Estimates from a network trained on simulations for real and hypothetical materials:

| compound | symmetry | case | functional | remark | (+/0) charge transition level above the VBM [eV] |
|---|---|---|---|---|---|
| K2CuAs | Cmcm, orthorhombic | K_{i} | ML-r2SCAN+rVV10 with HSE06 band edges | further charges may be stable | 1.73 |
| AgFeO2 | P21/c | interstitial Ag | ML-r2SCAN with HSE06 band edges | further charges may be stable | 2.18 |
| CaSiO3 | P-1, triclinic | N_{O} | ML-HSE | further charges may be stable | 1.31 |
| Ba2MgC6O6P6 | R-3 | P on O's site | ML-HSE | further charges may be stable | 1.65 |
| LaMg3As3 | R-3, rhombohedral | V_{As} | ML-r2SCAN+rVV10 with HSE06 band edges | further charges may be stable | 1.53 |
| H20C11S10N8 | Amm2, orthorhombic | V_{N} | ML-r2SCAN+rVV10 with HSE06 band edges | further charges may be stable | 0.60 |
| B2O3 | Ia-3, cubic | O_{i} | ML-r2SCAN with HSE06 band edges | further charges may be stable | 1.08 |
| DyZnAsO | R-3m | interstitial As | ML-r2SCAN with HSE06 band edges | further charges may be stable; 4f levels left out | 0.23 |
| CuYTe2 | I-42d | interstitial Te | ML-DD-RSH-CAM | further charges may be stable | 0.38 |
| CoP2 | P21/c, monoclinic | O_{P} | ML-DD-RSH-CAM | further charges may be stable | 0.33 |
| LaGa3N4 | Cm, monoclinic | Zr_{La} | ML-HSE | further charges may be stable | 2.44 |
| Sr2GeSe4 | Pnma | Ge vacancy | ML-HSE | further charges may be stable | 1.29 |
| BaSr2O3 | Immm | N on O's site | ML-r2SCAN with HSE06 band edges | further charges may be stable | 0.93 |
| NaIO4 | I41/a, tetragonal | Na_{i} | ML-DD-RSH-CAM | further charges may be stable | 5.47 |
| Na4Ta3NbO12 | R3, rhombohedral | Mo_{Nb} | ML-r2SCAN with HSE06 band edges | further charges may be stable | 3.58 |
| TiO2 | P42/mnm, tetragonal | H_{i} | ML-r2SCAN with HSE06 band edges | further charges may be stable | 3.24 |
| Li4UO5 | I4/m, tetragonal | Cl_{O} | ML-r2SCAN with HSE06 band edges | further charges may be stable | 2.57 |
| SbPSeS2 | P21/c, monoclinic | S_{P} | ML-DD-RSH-CAM | further charges may be stable | 1.25 |
| InGa7P8 | Cm, monoclinic | P_{In} | ML-r2SCAN with HSE06 band edges | further charges may be stable | 1.24 |
| ZnSiP2 | I-42d | Nd on Zn's site | ML-r2SCAN with HSE06 band edges | further charges may be stable; 4f levels left out | 1.80 |
| Ta2Ni3S8 | Pbam, orthorhombic | Co_{Ta} | ML-r2SCAN with HSE06 band edges | further charges may be stable | 0.34 |
| Ba3SiO5 | I4/mcm, tetragonal | C_{O} | ML-HSE | further charges may be stable | 1.40 |
| AcCl3 | P63/m, hexagonal | Zr_{Ac} | ML-HSE | further charges may be stable | 3.37 |
| Ta2O5 | Cm | W on Ta's site | ML-r2SCAN with HSE06 band edges | further charges may be stable | 3.57 |